Predictions of a model fitted to DFT for materials that may not exist (not first-principles results):

compound, symmetry, system, theory, antisite pair formation energy (nearby sites) [eV]
Ti₄Zn₃Mo₃Pt₂, "P1, #1", "Pt–Mo antisite pair, charge: 0", ML-r2SCAN, 0.6